Machine-learning estimates for possibly hypothetical materials (not simulated directly).

tetragonal Ir2FeF8 [I-42m, no. 121]; ML-r²SCAN+U; net spin moment 0.053 Bohr magnetons per atom
SrNiGa2 [Cmcm]; ML-r2SCAN; net spin moment 0.000 Bohr magnetons per atom